Formula; Symmetry; System; Theory; Result
RbLiSi₂O₅; P6₃mc; T = 300 K; ML-DFT-r2SCAN; lattice thermal conductivity at a grain size of 100 nm 2.29 W/(m K)
BaIr₃Ge₂; P6/mmm; -; ML-DFT-r2SCAN; daylight transmission at 10 nm thickness 30.2 %